Estimated by a model fitted to DFT

Calculations on NbC(110) (rock salt structure) covered by Tl(0001) with ML-predicted r2SCAN+rVV10 (remark: this method has passed no lab check, and failed one on pairs that react) yield an interfacial work of separation of 1.8 J m-2.

With ML-predicted r2SCAN+rVV10, we obtain for P-6m2 WC(10-11) on R-3m RbNdSe2(0001) (remark: this method failed a lab check: work of separation) an interfacial work of separation of 0.4 J m-2.

Calculations on C2/m Ni3Sn4(001)/P6/mmm TiB2(10-12) with ML-predicted r2SCAN+rVV10 yield an interfacial work of separation of 3.2 J m-2.

With ML-predicted r2SCAN+rVV10, we obtain for Fm-3m PbSe(110)/P-4m2 AlInAs2(100) [zincblende (110)] an interfacial work of separation of 1 J m-2.

With ML-predicted r2SCAN+rVV10, we obtain for P-3m1 BaMg2P2(0001)/R-3c InF3(01-12) an interfacial work of separation of 1.3 J m-2.

Calculations on Pm-3m LaZn(110)/Fd-3m Ca2Ta2O7(110) with ML-predicted r2SCAN+rVV10 (remark: this method failed a lab check: work of separation) yield an interfacial work of separation of 1.3 J m-2.

Calculations on Pnma PdGe(101) on I-42d MgGeAs2(110) with ML-predicted r2SCAN+rVV10 (remark: this method failed a lab check: work of separation) yield an interfacial work of separation of 1.5 J m-2.

With ML-predicted r2SCAN+rVV10, we obtain for P6_3mc GaN(11-20)/Pm-3m SrMnO3(100) an interfacial work of separation of 3.1 J m-2.

Calculations on Cmcm TiSi2(010)/Fm-3m NdTe(100) with ML-predicted r2SCAN+rVV10 yield an interfacial work of separation of 1.8 J m-2.

Calculations on P6_3mc ZnO(10-10)/Fm-3m SnTe(100) with ML-predicted r2SCAN+rVV10 yield an interfacial work of separation of 0.8 J m-2.

With ML-predicted r2SCAN+rVV10, we obtain for Si2N2O(110) (sinoite structure) covered by Y(0001) (remark: this method failed its lab check) an interfacial work of separation of 2.8 J m-2.

Calculations on I4/mcm W5Si3(100) on Pna21 BeSiN2(010) with ML-predicted r2SCAN+rVV10 (remark: this method failed a lab check: work of separation) yield an interfacial work of separation of 2.2 J m-2.

With ML-predicted r2SCAN+rVV10, we obtain for P63/mmc Os(10-10) on Fm-3m MgS(100) (remark: this method failed a lab check: work of separation) an interfacial work of separation of 1.4 J m-2.

Calculations on Pnma IrGe(001)/Pnma PdSi(011) with ML-predicted r2SCAN+rVV10 yield an interfacial work of separation of 3.4 J m-2.

Calculations on I-42d MgSiAs2(101)/I-4 ZnAl2Te4(100) with ML-predicted r2SCAN+rVV10 yield an interfacial work of separation of 0.6 J m-2.

Calculations on I41md NbP(101) on Pm-3m FeCo(110) with ML-predicted r2SCAN+rVV10 yield an interfacial work of separation of 3.9 J m-2.